Machine-learning estimates for materials that may not exist (not simulated directly):

Calculations on the lanthanum silicide La2Si5 (No. 15) with ML-r2SCAN meta-GGA yield a shear modulus of 37 GPa. Calculations on RhCu2Zn7 (P4/mnc) with ML-r2SCAN meta-GGA yield a shear modulus of 44 GPa.